Values estimated by a neural network for real and hypothetical materials.

compound; space group; method; E_f [eV/atom]
Ba2 Bi2 Se1 Sr2; I4/mmm; ML-r²SCAN; -1.4
B1 Ba1 N1; R-3m; ML-r²SCAN; -0.8